## triclinic Pd7Au4In(0 1 0) slab [P-1]
ML-RPBE results
WF: 4.9 eV

## Sc2MgPd2 [P4/mbm], (211) surface
ML-r2SCAN meta-GGA results
WF: 3.6 eV

## hexagonal CaMn2Ga9(20-21) slab [P6/mmm]
ML-r2SCAN meta-GGA results
WF: 4.1 eV

## monoclinic TbY2Ti2Co3B(1 0 -1) slab [Pm]
ML-r2SCAN meta-GGA results
WF: 3.0 eV